Estimates from a network trained on simulations for known or invented materials (not calculations)

crystal & space group & system & method & remark & result \\
\hline
Ba3Ca2Ag4 & C2/m & - & ML-r2SCAN meta-GGA & - & max. plasma freq. 2.81 eV \\
LiMg$_2$AlS$_4$ & Pnma & - & ML-r2SCAN meta-GGA & - & VB1–VB2 splitting 0.001 eV \\
Ba$_2$HfSe$_2$S$_2$ & I4/mmm & - & ML-r2SCAN+rVV10 shifted to the HSE06 gap & - & direct absorption onset at α = 1 μm⁻¹ 1.97 eV \\
RhNi4Ga5 & P4/mmm & - & ML-r2SCAN meta-GGA & - & interband contribution to ε$_2$ at 1.5 eV 9.3 \\
Y$_3$RuSi$_3$ & C2/m & - & ML-r2SCAN meta-GGA & - & cohesion energy 5.56 eV atom⁻¹ \\
RuOF2 & P21/c & (11-1) surface & ML-r2SCAN meta-GGA & - & estimated band gap at the surface 0.54 eV \\
Y$_3$Ca$_2$O & C2/c & - & ML-r2SCAN meta-GGA & - & interband contribution to ε$_2$ at 2 eV 11.4 \\
Co2PdPt & P4/mmm & - & ML-r2SCAN meta-GGA & - & vibrational free energy at 600 K -159 meV per atom \\
C$_5$H$_8$Cu$_2$N$_4$ & Pm & - & ML-r2SCAN+rVV10 & - & hole DOS mass m$_{dh}$ 4.5 mₑ \\
CuCdAlTe$_3$ & Cm & fluorine at the tellurium position (F$_\text{Te}$), growth conditions giving the lowest defect formation energy & ML-r2SCAN+rVV10 with HSE06 band edges & further charges may be stable & charge-state -1 formation energy (E$_F$ at the VB maximum) 3.31 eV \\
Pt3Zn2Si & P-3m1 & - & ML-r2SCAN meta-GGA & - & reflectance at 633 nm 62.6 % \\
BiZn$_2$BP$_2$O$_{10}$ & P2$_1$/m & calculated at 300 K & ML-r2SCAN+U & - & wavenumber below which vibrational modes carry 90% of the heat current 199 cm-1 \\